Neural-network predictions for real and hypothetical materials.

ML-r2SCAN run on crystalline CuRe on a-ZrO2 (remark: a learned potential made the glass; this method failed a lab check) finished: effective work function (EWF) = 4.15 eV
ML-r2SCAN run on Pb3Nb on amorphous HfO2 (remark: a learned potential made the glass; this method failed a lab check) finished: effective work function (EWF) = 4.13 eV
ML-r2SCAN run on MgRu on amorphous HfSiO4 with 7 O/nm² between them (remark: a learned potential made the glass; this method failed a lab check) finished: effective work function (EWF) = 3.98 eV
ML-r2SCAN run on Sr3Ti on a-HfSiO4 (remark: a learned potential made the glass; this method failed a lab check) finished: effective work function (EWF) = 3.65 eV
ML-r2SCAN run on crystalline TaTiC2 on a-Al2O3 (remark: a learned potential made the glass; this method failed a lab check) finished: effective work function (EWF) = 3.95 eV
ML-r2SCAN run on Y3Pd on a-HfSiO4, with 7 interfacial O atoms per nm² (remark: a learned potential made the glass; this method failed a lab check) finished: effective work function (EWF) = 3.67 eV
ML-r2SCAN run on Pd3Ti on a-HfO2, with 2 interfacial O atoms per nm² (remark: a learned potential made the glass; this method failed a lab check) finished: effective work function (EWF) = 4.46 eV
ML-r2SCAN run on largely disordered HfRu on a-HfSiO4 (remark: a learned potential made the glass; this method failed a lab check) finished: effective work function (EWF) = 4.06 eV
ML-r2SCAN run on V3Os on a-HfO2, with 4.5 interfacial O atoms per nm² (remark: a learned potential made the glass; this method failed a lab check) finished: effective work function (EWF) = 4.13 eV
ML-r2SCAN run on largely disordered AuRu on a-HfO2, with 2 interfacial O atoms per nm² (remark: a learned potential made the glass; this method failed a lab check) finished: effective work function (EWF) = 5.29 eV
ML-r2SCAN run on Cr3Nb on a-HfO2 (remark: a learned potential made the glass; this method failed a lab check) finished: effective work function (EWF) = 3.84 eV
ML-r2SCAN run on crystalline Nb3Ta on a-HfO2 (remark: a learned potential made the glass; this method failed a lab check) finished: effective work function (EWF) = 3.76 eV